Estimates from a network trained on simulations for known or invented materials (not first-principles results):

With ML-r²SCAN+rVV10, we obtain for RbKO (space group P4/nmm, tetragonal) a formation energy of -1.18 eV per atom.
With ML-r²SCAN, we obtain for GaMoTe2 (space group F-43m) an intrinsic resistivity at 300 K of 131 uOhm cm.
Calculations on Al0.5625Ga0.4375As/AlAs0.9375Sb0.0625 on GaAs(110) with ML-HSE06 + spin-orbit coupling (remark: this method failed a lab check) yield a CBM of AlAs₀.₉₃₇₅Sb₀.₀₆₂₅ relative to Al₀.₅₆₂₅Ga₀.₄₃₇₅As of -0.29 eV.
Calculations on SrTaCu₂As₃ (space group P222₁, orthorhombic) with ML-r²SCAN yield a modulus of rigidity (G) of 28.1 GPa.